Values estimated by a neural network:

formula, space group, functional, density [g/cm³]
Ru3Nb2Ca, #123, ML-DFT (r2SCAN), 8.43